# Output of a DFT surrogate for known or invented materials

When BiOCl monolayer on a Ru(10-10) electrode is calculated with ML-r²SCAN+rVV10 with HSE06 band edges (remark: this method failed a lab check), the Φ_Bn is -0.29 eV. When P63/mcm Hf5Ge3(10-10) on Fm-3m SrO(100) is calculated with ML-r²SCAN+rVV10 with HSE06 band edges (remark: this method failed a lab check), the Φ_Bn is 0.24 eV. We ran ML-r²SCAN+rVV10 with HSE06 band edges on monoclinic tungsten trioxide-structured WO3(001) covered by Mo(110) and found that its Φ_Bn is 0.07 eV. We ran ML-HSE06 on RbPtPaSe3 (Cmcm) and found that its predicted band gap E_g is 1.25 eV. We ran ML-HSE06 on the F(O) defect in Cs3IO5 (Cmcm) (remark: further charges may be stable) and found that its transition level ε(0/-) measured from the VBM is 2.40 eV. We ran ML-r2SCAN on FeNiO14P4Zn2 (P21/m) (remark: without LO-TO splitting) and found that its ω_max(Γ) is 1223 cm^-1. When Cs3F6Nb2O6Ta (Pc) is calculated with ML-r2SCAN, the high-frequency dielectric constant is 3.41. When a dilute Cu solute in beta-W is calculated with ML-r2SCAN, the heat of solution ΔH_sol from the pure element is 1.23 eV. We ran ML-r2SCAN on amorphous La0.95Al0.05O1.5 (remark: a learned potential made the glass) and found that its dielectric constant κ (static) is 26.1. When amorphous B32C68 (mass density 3.013 g cm⁻³) is calculated with ML-r²SCAN+rVV10 (remark: a learned potential made the glass), the Young's modulus is 595 GPa. We ran ML-r2SCAN on O4S3U4 (Amm2) and found that its plasma frequency is 0.49 eV. When MgN2W(11-20) surface (R3m) is calculated with ML-r2SCAN, the ionization potential (IP) is 3.88 eV. When CsMnCl3 (Pnma) is calculated with ML-r²SCAN+U+rVV10 and HSE06, the total (electronic + ionic) dielectric constant is 7.2. We ran ML-r2SCAN on O4Pb2Ru (P42/mbc) (remark: without LO-TO splitting) and found that its ω_max(Γ) is 647 cm^-1. We ran ML-r²SCAN+rVV10 with HSE06 band edges on the Br(Se) defect in BaSe3 (P-421m) (remark: further charges may be stable) and found that its transition level ε(+/0) measured from the VBM is 0.78 eV. When C8H10B4O13 (C2221) is calculated with ML-r²SCAN+rVV10, the conduction-band effective mass is 9.3 mₑ. We ran ML-r2SCAN on Pu7Mg7Tl7BPd2 (P4/mmm) and found that its predicted band gap E_g is 0.00 eV. When crystalline NiW in contact with Al2O3, with 4.5 interfacial O atoms per nm² is calculated with ML-r2SCAN (remark: a learned potential made the glass; this method failed a lab check), the effective metal work function is 4.70 eV. When L12 VIr3(111) grown on cubic ZrO2(110) is calculated with ML-r²SCAN+rVV10 (remark: this method failed a lab check), the ideal work of separation is 2.18 J m-2. When tetragonal KN3(001) grown on monoclinic MnPS3(001), lattice match 2 is calculated with ML-r²SCAN+rVV10 (remark: this method failed a lab check), the ideal work of separation is 0.20 J m-2. When Na4S6Si2Sn (C2) is calculated with ML-r2SCAN, the m_h is 1.29 mₑ. We ran ML-RPBE on the (110) surface of YNi (Pm-3m) and found that its adsorption energy of CO calculated with the RPBE functional is -1.66 eV. We ran ML-r²SCAN with HSE06's shift on amorphous Zr0.52Si0.36Mg0.12O1.88 (remark: a learned potential made the glass; this method failed a lab check) and found that its predicted Tauc optical gap is 5.47 eV. When VZn4Co4 (I4/mmm) is calculated with ML-r2SCAN, the B_0 is 144 GPa.